Learned estimates of DFT results for possibly hypothetical materials (not simulated directly)

At the ML-r2SCAN+rVV10 with HSE06 band edges level, the cubic NbN (100)/tetragonal InGaP$_2$ (100) [zincblende (110)] interface (remark: this method failed a lab check) shows an electron barrier of 1.04 eV.

At the ML-r2SCAN with HSE06 band edges level, a Pd vacancy (Vac$_{Pd}$) in PdVO$_3$ (palladium vanadium oxide) (#148) (remark: further charges may be stable) shows a transition level above valence band (0/-1) of 0.21 eV.

According to ML-r2SCAN, a film of Cu$_3$Hf on Al$_2$O$_3$ (remark: a learned potential made the glass) has a unrelaxed work of separation of 1.75 J/m².

According to ML-r2SCAN, Ba$_2$IrZn$_2$ intermetallic (#12) has a plasma frequency of 2.52 eV.

At the ML-DD-RSH-CAM level, a F atom occupying an O lattice site (FO) in CdSe$_2$O$_5$ (#60) (remark: further charges may be stable) shows a transition level above valence band (+1/0) of 3.33 eV.

At the ML-r2SCAN+rVV10 level, Fr$_2$KEuBr$_6$ (francium potassium europium bromide) (#225) shows a hole mass of 3.09 m_e.

At the ML-r2SCAN+rVV10 level, Al10P6Se3S3 (Pmm2) (remark: without LO-TO splitting) shows a highest zone-center phonon of 518 cm-1.

According to ML-r2SCAN+rVV10 with HSE06 band edges, an Al atom occupying a Ge lattice site (AlGe) in ordered GeSe$_{0.875}$S$_{0.125}$ (#2) (remark: further charges may be stable) has a transition level above valence band (0/-1) of 0.81 eV.

At the ML-r2SCAN level, a film of Ir$_3$Be on SiO$_2$ (remark: a learned potential made the glass) shows a unrelaxed work of separation of 1.09 J/m².

According to ML-HSE06, an Al atom occupying a S lattice site (AlS) in ordered Hg$_{0.25}$Cd$_{0.75}$S (#215) (remark: further charges may be stable) has a transition level above valence band (+1/0) of 1.51 eV.

At the ML-r2SCAN+rVV10 with HSE06 band edges level, the hexagonal Cr$_2$AlC (10$\bar{1}$0)/hexagonal WSe$_2$ (0001) interface (remark: this method failed a lab check) shows an electron barrier of 0.51 eV.

According to ML-r2SCAN+rVV10, amorphous Zn76Si21Y3 oxide (remark: a learned potential made the glass) has a density of 4.73 g/cm³.

At the ML-r2SCAN level, Y$_3$GaLa intermetallic (#63) shows a plasma frequency of 2.16 eV.

At the ML-r2SCAN with HSE06's shift level, GaGeTeS glass (atomic ratio Ga:Ge:Te:S = 11:8:32:49) (remark: a learned potential made the glass; this method failed a lab check) shows a predicted Tauc gap of 0.88 eV.

According to ML-PBEsol + SOC, Ca$_2$Ni$_2$Te (calcium nickel telluride) (#71) has a resistivity at 300 K of 31.3 μΩ cm.

At the ML-r2SCAN level, CsAgHfS$_3$ (cesium silver hafnium sulfide) (#63) shows an electronic permittivity by r2SCAN of 6.18.

At the ML-r2SCAN level, Sr$_5$Na$_3$H$_3$I$_6$Br$_4$ (#164) (at 300 kelvin) shows an isotopically pure lattice thermal conductivity of 0.76 W/(m K).

At the ML-r2SCAN on a learned potential's paths level, interstitial Cu (Cu$_{i}$) diffusion in Cu$_2$ZnTiSi$_6$Te$_9$S$_4$ (#14) (ion charge: 1, path: the easiest) shows a migration barrier of 0.39 eV.

At the ML-r2SCAN with hybrid band edges level, GeO$_2$ deposited on 1L MoS$_2$ (remark: a learned potential made the glass; this method failed a lab check) shows an electron barrier of 0.81 eV.

At the ML-r2SCAN level, V$_4$InB$_4$ (vanadium indium boride) (#129) shows a plasma frequency of 3.04 eV.

According to ML-r2SCAN, Sr$_2$Tl$_2$O$_5$ (strontium thallium oxide) (#114) has a mean lattice thermal conductivity with one isotope of each element at 300 K by the Boltzmann equation in r2SCAN of 1.54 W/(m K).

At the ML-r2SCAN level, AsTeSe glass (atomic ratio As:Te:Se = 28:31:41) (remark: a learned potential made the glass) shows a static dielectric constant of 17.9.

At the ML-PBEsol level, LiHgPb$_2$ intermetallic (#164) shows a bulk modulus of 38.9 GPa.

According to ML-r2SCAN+rVV10 with HSE06 band edges, a Fe atom occupying a Cu lattice site (FeCu) in BaYCuTe$_3$ (barium yttrium copper telluride) (#63) (at the chemical potential limit most favorable to the defect) (remark: further charges may be stable) has a formation energy with Fermi level in mid gap of 0.60 eV.